Surrogate-model predictions

Q: What does estimated r²SCAN+rVV10 give for P6/mmm ScB2(11-20) on Fd-3m LuRh2(111)?
A: The work of separation W_sep is 4.29 J m-2.